Neural-network predictions (not calculations).

Within ML-DFT (r2SCAN), La8Sc3Ga3Ir9 (space group Ama2, orthorhombic) is found to have an unscreened plasma frequency ωp from the r²SCAN functional of 1.93 eV.

Within ML-DFT (r2SCAN), Hf7TiZn24Pt16 (space group P6/mmm, hexagonal) is found to have a free-carrier plasma frequency of 3.13 eV.

Sn3Ga13 (space group Cm, monoclinic) was studied in ML-DFT (r2SCAN), where its free-carrier plasma frequency equals 5.49 eV.

Within ML-DFT (r2SCAN), WRe5Ga6Si6 (space group Cmm2, orthorhombic) is found to have a free-carrier plasma frequency of 2.02 eV.

Ni3PtCu2 (space group Cmmm) was studied in ML-DFT (r2SCAN), where its free-carrier plasma frequency equals 5.17 eV.

Fe7Ge2P4Pd3 (space group C2/m, monoclinic) was studied in ML-DFT (r2SCAN), where its free-carrier plasma frequency equals 2.15 eV.

Within ML-DFT (r2SCAN), Ca4Ni3In16 (space group P4/mmm, tetragonal) is found to have a free-carrier plasma frequency of 3.86 eV.

Hf5Sn3N (space group P6_3/mcm, hexagonal) was studied in ML-DFT (r2SCAN), where its free-carrier plasma frequency equals 2.62 eV.

Within ML-DFT (r2SCAN), CaLa3In2Ge4 (space group Pmc2_1, orthorhombic) is found to have a free-carrier plasma frequency of 2.39 eV.

Within ML-DFT (r2SCAN), Ba8SiZn2 (space group C2/m, monoclinic) is found to have a free-carrier plasma frequency of 1.31 eV.

Within ML-DFT (r2SCAN), Nb2Si3As (space group Cmcm) is found to have a free-carrier plasma frequency of 3.07 eV.

Within ML-DFT (r2SCAN), ordered Hf0.5Zr0.5Rh (space group Amm2, orthorhombic) is found to have a free-carrier plasma frequency of 4.11 eV.

LaNb3AlInFe3 (space group P1, triclinic) was studied in ML-DFT (r2SCAN), where its free-carrier plasma frequency equals 1.59 eV.

Within ML-DFT (r2SCAN), ScMg4Ni15 (space group Pmma, orthorhombic) is found to have a free-carrier plasma frequency of 3.50 eV.

CaAg10In2 (space group Fmmm, orthorhombic) was studied in ML-DFT (r2SCAN), where its free-carrier plasma frequency equals 5.50 eV.

Within ML-DFT (r2SCAN), Y2Mg2Cu (space group Ibam, orthorhombic) is found to have a free-carrier plasma frequency of 2.87 eV.

Mn2CoNiTe7 (space group R-3m, rhombohedral) was studied in ML-DFT (r2SCAN), where its free-carrier plasma frequency equals 3.11 eV.

Ba2SnAlSi2 (space group Ibam, orthorhombic) was studied in ML-DFT (r2SCAN), where its free-carrier plasma frequency equals 3.04 eV.

Zr2RhB6 (space group Pbam) was studied in ML-DFT (r2SCAN), where its free-carrier plasma frequency equals 2.93 eV.

GeSb2Ru3 (space group Pnma) was studied in ML-r²SCAN, from the Fermi surface, where its average plasma frequency equals 2.72 eV.

Sc2Al8Cr4Co2Rh (space group Fm-3m, cubic) was studied in ML-DFT (r2SCAN), where its free-carrier plasma frequency equals 2.01 eV.

Mn3Pd12Cu (space group P4/mmm) was studied in ML-DFT (r2SCAN), where its free-carrier plasma frequency equals 4.82 eV.

Within ML-DFT (r2SCAN), Ni2Ir9Zn (space group P4/mmm, tetragonal) is found to have a free-carrier plasma frequency of 4.57 eV.

Within ML-DFT (r2SCAN), Mg6CoIrIn2 (space group I4/mmm, tetragonal) is found to have a free-carrier plasma frequency of 3.52 eV.

Within ML-DFT (r2SCAN), La3Sc3Cd2Hg4O18 (space group P-4m2) is found to have a free-carrier plasma frequency of 1.45 eV.

Within ML-DFT (r2SCAN), BiPt3O4 (space group Pm-3n, cubic) is found to have an unscreened plasma frequency ωp from the r²SCAN functional of 3.58 eV.

Within ML-DFT (r2SCAN), Si5Ag (space group C2/m, monoclinic) is found to have a free-carrier plasma frequency of 2.69 eV.

Pt5Rh2 (space group C2/c, monoclinic) was studied in ML-DFT (r2SCAN), where its free-carrier plasma frequency equals 5.45 eV.

Within ML-r²SCAN, from the Fermi surface, La4Tl7Sb3Te6 (space group P3m1, trigonal) is found to have an average plasma frequency of 0.72 eV.

Within ML-DFT (r2SCAN), Sc6Nb4Cu2C9 (space group P2/m, monoclinic) is found to have a free-carrier plasma frequency of 2.55 eV.

Li4CuGa3 (space group R3m, rhombohedral) was studied in ML-DFT (r2SCAN), where its free-carrier plasma frequency equals 6.41 eV.

Sr29Tl2In12Pt (space group P4/mmm, tetragonal) was studied in ML-DFT (r2SCAN), where its free-carrier plasma frequency equals 1.44 eV.